Dilute-limit Mg incorporation in scandium (Sc) (P63/mmc) was studied in ML-DFT (r2SCAN), where its E_sol relative to the pure solute element equals 0.0 eV.